Ti3PbO8 (C222), Ti vacancy, in the growth that favours it most by ML-r2SCAN with HSE06 band edges (remark: further charges may be stable) -> E_form (EF at midgap) 5.26 eV
Ta6Ca4O19 (I23, #197), Cl on the O site by an ML model of the study of a defect (r2SCAN, against HSE06's band edges) (remark: further charges may be stable) -> defect formation energy E_f (EF at midgap, most favorable chemical potentials) -1.16 eV
SnMgP2 (I-42d, #122), P vacancy, at the allowed chemical potentials that minimize its formation energy by ML-r2SCAN+rVV10 with HSE06 band edges (remark: further charges may be stable) -> E_form (EF at midgap) 1.91 eV
RhAgO2 (R-3m, #166), N on the O site, at the allowed chemical potentials that minimize its formation energy by ML-r2SCAN with HSE06 band edges (remark: further charges may be stable) -> E_form (EF at midgap) 2.46 eV